| Crystal | Space group | System | Method | Remark | Transition level above valence band (0/-1) [eV] |
|---|---|---|---|---|---|
| MgSnS2 | Pnma | N on S's site | ML-HSE06 | further charges may be stable | 0.3 |
| Nb3CdCu2Si3Te5Se4 | I-43m | Te vacancy (V_Te) | ML-DD-RSH-CAM | further charges may be stable | 1.0 |
| C9H7NS | P2_12_12_1 | C self-interstitial (C_i) | ML-r2SCAN with HSE06 band edges | further charges may be stable | 2.9 |
| NaErO2 | C2/c | Cr substitutional on Er (Cr_Er) | ML-DD-RSH-CAM | further charges may be stable; 4f levels left out | 5.2 |
| Ba2GeAs2 | P2_1/c | H interstitial (H_i) | ML-r2SCAN+rVV10 with HSE06 band edges | further charges may be stable | 0.5 |
| BaGaAlTe4 | P4/nbm | N on Te's site | ML-r2SCAN+rVV10 with HSE06 band edges | further charges may be stable | 0.5 |
| MoSeS | P6_3mc | Cl substitutional on Se (Cl_Se) | ML-r2SCAN+rVV10 with HSE06 band edges | further charges may be stable | 1.3 |
| HgBeS2 | R-3m | S vacancy | ML-HSE06 | further charges may be stable | 2.3 |
| BaSiF6 | R-3m | As substitutional on Si (As_Si) | ML-r2SCAN with HSE06 band edges | further charges may be stable | 5.4 |
| HfSe3 | P2_1/m | Sb substitutional on Se (Sb_Se) | ML-HSE06 | further charges may be stable | 0.7 |
| MgCd2Se3 | Cc | Se on Cd's site | ML-HSE06 | further charges may be stable | 1.8 |
| Mg4ZrN4 | P-1 | Co substitutional on Zr (Co_Zr) | ML-r2SCAN with HSE06 band edges | further charges may be stable | 1.7 |
| ordered ZnTe0.125Se0.875 | F-43m | Ti substitutional on Zn (Ti_Zn) | ML-HSE06 | further charges may be stable | 2.6 |
| ordered AgAlTe0.5S1.5 | C2 | S vacancy (V_S) | ML-DD-RSH-CAM | further charges may be stable | 2.6 |
| YScZrO5 | Cmc21 | Zr on Y's site | ML-r2SCAN with HSE06 band edges | further charges may be stable | 5.3 |
| LiMgRhH6 | P-43m | Li vacancy (V_Li) | ML-r2SCAN with HSE06 band edges | further charges may be stable | 1.0 |
| Ra2In2O5 | C2/m | Ra-on-In antisite defect (Ra_In) | ML-HSE06 | further charges may be stable | 0.8 |
| BaSc2Si3O10 | P2_1/m | Zr substitutional on Sc (Zr_Sc) | ML-HSE06 | further charges may be stable | 6.2 |
| Na2TiO3 | P2_12_12_1 | C substitutional on O (C_O) | ML-HSE06 | further charges may be stable | 3.5 |
| GeIrSe | P2_1 | F substitutional on Se (F_Se) | ML-HSE06 | further charges may be stable | 0.7 |
| LaY7O12 | C2/c | Ca on Y's site | ML-HSE06 | further charges may be stable | 0.7 |
| MoSe2 | R3m | As substitutional on Se (As_Se) | ML-r2SCAN+rVV10 with HSE06 band edges | further charges may be stable | 0.0 |
| ordered Ge0.75Si0.25O2 | P3_221 | Al substitutional on Ge (Al_Ge) | ML-HSE06 | further charges may be stable | 1.4 |
| C17H17NO4Fe | C2 | N vacancy (V_N) | ML-HSE06 | further charges may be stable | 3.2 |